* LaAl$_{0.5}$In$_{0.5}$O$_{3}$/LaAl$_{0.75}$Y$_{0.25}$O$_{3}$ interface, strained to NaTa$_{0.75}$Sb$_{0.25}$O$_{3}$ (001): an ML model of a dielectric-dependent hybrid with spin–orbit coupling (remark: this method failed a lab check) ΔE$_{v}$ (LaAl$_{0.5}$In$_{0.5}$O$_{3}$ relative to LaAl$_{0.75}$Y$_{0.25}$O$_{3}$) -0.08 eV
* PbHfO$_{3}$/SrZrO$_{3}$ interface, strained to PbZr$_{0.75}$Ti$_{0.25}$O$_{3}$ (001): an ML model of a dielectric-dependent hybrid with spin–orbit coupling (remark: this method failed a lab check) ΔE$_{v}$ (PbHfO$_{3}$ relative to SrZrO$_{3}$) 1.24 eV
* Ba$_{0.5}$Pb$_{0.5}$HfO$_{3}$/SrZr$_{0.75}$Hf$_{0.25}$O$_{3}$ interface, strained to Ba$_{0.5}$Ca$_{0.5}$Zr$_{0.75}$Ti$_{0.25}$O$_{3}$ (001): an ML model of a dielectric-dependent hybrid with spin–orbit coupling (remark: this method failed a lab check) ΔE$_{v}$ (Ba$_{0.5}$Pb$_{0.5}$HfO$_{3}$ relative to SrZr$_{0.75}$Hf$_{0.25}$O$_{3}$) 0.92 eV
* CaZr$_{0.75}$Ti$_{0.25}$O$_{3}$/Sr$_{0.5}$Pb$_{0.5}$ZrO$_{3}$ interface, strained to LaAl$_{0.75}$In$_{0.25}$O$_{3}$ (001): an ML model of a dielectric-dependent hybrid with spin–orbit coupling (remark: this method failed a lab check) ΔE$_{v}$ (CaZr$_{0.75}$Ti$_{0.25}$O$_{3}$ relative to Sr$_{0.5}$Pb$_{0.5}$ZrO$_{3}$) -1.34 eV
* La0.5Bi0.5Ga0.5Y0.5O3/BaZrO3 on LaAl0.75Sc0.25O3(001): an ML model of a dielectric-dependent hybrid with spin–orbit coupling (remark: this method failed a lab check) ΔE$_{v}$ (La$_{0.5}$Bi$_{0.5}$Ga$_{0.5}$Y$_{0.5}$O$_{3}$ relative to BaZrO$_{3}$) 1.18 eV
* β-In$_{0.5}$Ga$_{1.5}$O$_{3}$/β-Al$_{1.25}$In$_{0.25}$Ga$_{0.5}$O$_{3}$ interface, strained to β-Ga$_{2}$O$_{3}$ (010): an ML model of a dielectric-dependent hybrid with spin–orbit coupling (remark: this method failed a lab check) ΔE$_{v}$ (β-In$_{0.5}$Ga$_{1.5}$O$_{3}$ relative to β-Al$_{1.25}$In$_{0.25}$Ga$_{0.5}$O$_{3}$) 0.17 eV
* β-Al$_{0.75}$In$_{0.25}$GaO$_{3}$/β-Al$_{1.5}$Ga$_{0.5}$O$_{3}$ interface, strained to β-Ga$_{2}$O$_{3}$ ($\bar{2}$01): an ML model of a dielectric-dependent hybrid with spin–orbit coupling (remark: this method failed a lab check) ΔE$_{v}$ (β-Al$_{0.75}$In$_{0.25}$GaO$_{3}$ relative to β-Al$_{1.5}$Ga$_{0.5}$O$_{3}$) 0.42 eV
* NaSbO$_{3}$/La$_{0.5}$Y$_{0.5}$Al$_{0.25}$Sc$_{0.75}$O$_{3}$ interface, strained to BaHf$_{0.25}$Ti$_{0.75}$O$_{3}$ (001): an ML model of a dielectric-dependent hybrid with spin–orbit coupling (remark: this method failed a lab check) ΔE$_{v}$ (NaSbO$_{3}$ relative to La$_{0.5}$Y$_{0.5}$Al$_{0.25}$Sc$_{0.75}$O$_{3}$) -0.54 eV
* PbZrO$_{3}$/LaScO$_{3}$ interface, strained to LaInO$_{3}$ (001): an ML model of a dielectric-dependent hybrid with spin–orbit coupling (remark: this method failed a lab check) ΔE$_{v}$ (PbZrO$_{3}$ relative to LaScO$_{3}$) 0.78 eV
* SrSn$_{0.25}$Ti$_{0.75}$O$_{3}$/CaSnO$_{3}$ interface, strained to SrTiO$_{3}$ (001): an ML model of a dielectric-dependent hybrid with spin–orbit coupling (remark: this method failed a lab check) ΔE$_{v}$ (SrSn$_{0.25}$Ti$_{0.75}$O$_{3}$ relative to CaSnO$_{3}$) 0.79 eV
* β-Al1.5Ga0.5O3/β-Al0.75Ga1.25O3 on β-Al0.25Ga1.75O3(−201): an ML model of a dielectric-dependent hybrid with spin–orbit coupling (remark: this method failed a lab check) ΔE$_{v}$ (β-Al$_{1.5}$Ga$_{0.5}$O$_{3}$ relative to β-Al$_{0.75}$Ga$_{1.25}$O$_{3}$) -0.25 eV
* β-Al$_{0.75}$Ga$_{1.25}$O$_{3}$/β-Al$_{0.75}$In$_{0.5}$Ga$_{0.75}$O$_{3}$ interface, strained to β-Al$_{0.25}$In$_{0.25}$Ga$_{1.5}$O$_{3}$ (010): an ML model of a dielectric-dependent hybrid with spin–orbit coupling (remark: this method failed a lab check) ΔE$_{v}$ (β-Al$_{0.75}$Ga$_{1.25}$O$_{3}$ relative to β-Al$_{0.75}$In$_{0.5}$Ga$_{0.75}$O$_{3}$) 0.01 eV
* β-Al$_{1.25}$In$_{0.25}$Ga$_{0.5}$O$_{3}$/β-Al$_{1.5}$Ga$_{0.5}$O$_{3}$ interface, strained to β-Al$_{1.25}$Ga$_{0.75}$O$_{3}$ (001): an ML model of a dielectric-dependent hybrid with spin–orbit coupling (remark: this method failed a lab check) ΔE$_{v}$ (β-Al$_{1.25}$In$_{0.25}$Ga$_{0.5}$O$_{3}$ relative to β-Al$_{1.5}$Ga$_{0.5}$O$_{3}$) 0.15 eV
* β-Al$_{0.25}$In$_{0.5}$Ga$_{1.25}$O$_{3}$/β-AlGaO$_{3}$ interface, strained to β-Al$_{0.75}$Ga$_{1.25}$O$_{3}$ (010): an ML model of a dielectric-dependent hybrid with spin–orbit coupling (remark: this method failed a lab check) ΔE$_{v}$ (β-Al$_{0.25}$In$_{0.5}$Ga$_{1.25}$O$_{3}$ relative to β-AlGaO$_{3}$) 0.21 eV
* LaScO3/La0.5Y0.5ScO3 on SrHf0.25Ti0.75O3(001): an ML model of a dielectric-dependent hybrid with spin–orbit coupling (remark: this method failed a lab check) ΔE$_{v}$ (LaScO$_{3}$ relative to La$_{0.5}$Y$_{0.5}$ScO$_{3}$) -0.01 eV
* NaTaO3/KNbO3 on BiAl0.5Lu0.5O3(001): an ML model of a dielectric-dependent hybrid with spin–orbit coupling (remark: this method failed a lab check) ΔE$_{v}$ (NaTaO$_{3}$ relative to KNbO$_{3}$) -0.27 eV
* Sr$_{0.5}$Ca$_{0.5}$Zr$_{0.5}$Ti$_{0.5}$O$_{3}$/AgTa$_{0.5}$Nb$_{0.5}$O$_{3}$ interface, strained to LaAlO$_{3}$ (001): an ML model of a dielectric-dependent hybrid with spin–orbit coupling (remark: this method failed a lab check) ΔE$_{v}$ (Sr$_{0.5}$Ca$_{0.5}$Zr$_{0.5}$Ti$_{0.5}$O$_{3}$ relative to AgTa$_{0.5}$Nb$_{0.5}$O$_{3}$) -1.13 eV
* β-Al$_{0.75}$Ga$_{1.25}$O$_{3}$/β-In$_{0.25}$Ga$_{1.75}$O$_{3}$ interface, strained to β-Sc$_{2}$O$_{3}$ (001): an ML model of a dielectric-dependent hybrid with spin–orbit coupling (remark: this method failed a lab check) ΔE$_{v}$ (β-Al$_{0.75}$Ga$_{1.25}$O$_{3}$ relative to β-In$_{0.25}$Ga$_{1.75}$O$_{3}$) -0.01 eV
* LaAlO$_{3}$/CaSn$_{0.5}$Ge$_{0.5}$O$_{3}$ interface, strained to Ba$_{0.5}$Sr$_{0.5}$TiO$_{3}$ (001): an ML model of a dielectric-dependent hybrid with spin–orbit coupling (remark: this method failed a lab check) ΔE$_{v}$ (LaAlO$_{3}$ relative to CaSn$_{0.5}$Ge$_{0.5}$O$_{3}$) 0.58 eV
* Ba$_{0.5}$Pb$_{0.5}$SnO$_{3}$/LaAl$_{0.25}$Y$_{0.75}$O$_{3}$ interface, strained to SrZr$_{0.5}$Sn$_{0.5}$O$_{3}$ (001): an ML model of a dielectric-dependent hybrid with spin–orbit coupling (remark: this method failed a lab check) ΔE$_{v}$ (Ba$_{0.5}$Pb$_{0.5}$SnO$_{3}$ relative to LaAl$_{0.25}$Y$_{0.75}$O$_{3}$) -0.09 eV
* β-Al$_{0.25}$In$_{0.5}$Ga$_{1.25}$O$_{3}$/β-AlIn$_{0.5}$Ga$_{0.5}$O$_{3}$ interface, strained to β-Al$_{0.75}$In$_{0.5}$Ga$_{0.75}$O$_{3}$ (010): an ML model of a dielectric-dependent hybrid with spin–orbit coupling (remark: this method failed a lab check) ΔE$_{v}$ (β-Al$_{0.25}$In$_{0.5}$Ga$_{1.25}$O$_{3}$ relative to β-AlIn$_{0.5}$Ga$_{0.5}$O$_{3}$) 0.19 eV
* β-Al$_{0.75}$In$_{0.25}$GaO$_{3}$/β-Al$_{1.5}$Ga$_{0.5}$O$_{3}$ interface, strained to β-Al$_{0.75}$Ga$_{1.25}$O$_{3}$ (010): an ML model of a dielectric-dependent hybrid with spin–orbit coupling (remark: this method failed a lab check) ΔE$_{v}$ (β-Al$_{0.75}$In$_{0.25}$GaO$_{3}$ relative to β-Al$_{1.5}$Ga$_{0.5}$O$_{3}$) 0.18 eV
* CaSnO$_{3}$/PbZr$_{0.5}$Ti$_{0.5}$O$_{3}$ interface, strained to NdScO$_{3}$ (001): an ML model of a dielectric-dependent hybrid with spin–orbit coupling (remark: this method failed a lab check) ΔE$_{v}$ (CaSnO$_{3}$ relative to PbZr$_{0.5}$Ti$_{0.5}$O$_{3}$) -1.70 eV
* SrTiO$_{3}$/Ba$_{0.5}$Sr$_{0.5}$TiO$_{3}$ interface, strained to KNbO$_{3}$ (001): an ML model of a dielectric-dependent hybrid with spin–orbit coupling (remark: this method failed a lab check) ΔE$_{v}$ (SrTiO$_{3}$ relative to Ba$_{0.5}$Sr$_{0.5}$TiO$_{3}$) 0.00 eV
* β-Ga2O3/β-AlGaO3 on β-Al0.75Ga1.25O3(010): an ML model of a dielectric-dependent hybrid with spin–orbit coupling (remark: this method failed a lab check) ΔE$_{v}$ (β-Ga$_{2}$O$_{3}$ relative to β-AlGaO$_{3}$) 0.00 eV
* β-Al$_{1.25}$Ga$_{0.75}$O$_{3}$/β-Al$_{0.75}$In$_{0.5}$Ga$_{0.75}$O$_{3}$ interface, strained to β-Ga$_{2}$O$_{3}$ ($\bar{2}$01): an ML model of a dielectric-dependent hybrid with spin–orbit coupling (remark: this method failed a lab check) ΔE$_{v}$ (β-Al$_{1.25}$Ga$_{0.75}$O$_{3}$ relative to β-Al$_{0.75}$In$_{0.5}$Ga$_{0.75}$O$_{3}$) -0.57 eV
* PbSn0.5Ti0.5O3/Sr0.5Pb0.5HfO3 on PbHfO3(001): an ML model of a dielectric-dependent hybrid with spin–orbit coupling (remark: this method failed a lab check) ΔE$_{v}$ (PbSn$_{0.5}$Ti$_{0.5}$O$_{3}$ relative to Sr$_{0.5}$Pb$_{0.5}$HfO$_{3}$) -0.06 eV
* LaGaO$_{3}$/Ba$_{0.5}$Pb$_{0.5}$SnO$_{3}$ interface, strained to SmScO$_{3}$ (001): an ML model of a dielectric-dependent hybrid with spin–orbit coupling (remark: this method failed a lab check) ΔE$_{v}$ (LaGaO$_{3}$ relative to Ba$_{0.5}$Pb$_{0.5}$SnO$_{3}$) -0.08 eV
* LaScO$_{3}$/La$_{0.5}$Bi$_{0.5}$Al$_{0.25}$Sc$_{0.75}$O$_{3}$ interface, strained to LaAl$_{0.5}$In$_{0.5}$O$_{3}$ (001): an ML model of a dielectric-dependent hybrid with spin–orbit coupling (remark: this method failed a lab check) ΔE$_{v}$ (LaScO$_{3}$ relative to La$_{0.5}$Bi$_{0.5}$Al$_{0.25}$Sc$_{0.75}$O$_{3}$) -0.74 eV
* LaInO3/SrZr0.75Ti0.25O3 on K0.5Ag0.5TaO3(001): an ML model of a dielectric-dependent hybrid with spin–orbit coupling (remark: this method failed a lab check) ΔE$_{v}$ (LaInO$_{3}$ relative to SrZr$_{0.75}$Ti$_{0.25}$O$_{3}$) 0.56 eV
* LaGa$_{0.75}$Sc$_{0.25}$O$_{3}$/KTaO$_{3}$ interface, strained to PrYO$_{3}$ (001): an ML model of a dielectric-dependent hybrid with spin–orbit coupling (remark: this method failed a lab check) ΔE$_{v}$ (LaGa$_{0.75}$Sc$_{0.25}$O$_{3}$ relative to KTaO$_{3}$) -0.07 eV
* β-AlGaO$_{3}$/β-AlIn$_{0.5}$Ga$_{0.5}$O$_{3}$ interface, strained to β-Al$_{1.25}$In$_{0.5}$Ga$_{0.25}$O$_{3}$ (001): an ML model of a dielectric-dependent hybrid with spin–orbit coupling (remark: this method failed a lab check) ΔE$_{v}$ (β-AlGaO$_{3}$ relative to β-AlIn$_{0.5}$Ga$_{0.5}$O$_{3}$) -0.12 eV